ML-HSE predicts that interstitial La in LaPuTe3 (space group Cmcm) (remark: further charges may be stable) has a (0/+1) level relative to the valence band maximum of 0.69 eV.